Estimates from a network trained on simulations for real and hypothetical materials (not simulated directly)

ML-r2SCAN meta-GGA gives MnNi3Au2 (Cmmm, #65) a shear modulus of 62 GPa.
ML-HSE06 with spin–orbit coupling predicts that the InAlP (In content 75%)/Al0.0625Ga0.9375As0.5625Sb0.4375 heterojunction, strained to GaAs (110) (remark: this method failed a lab check) has an electron barrier from the first layer into the second of -0.03 eV.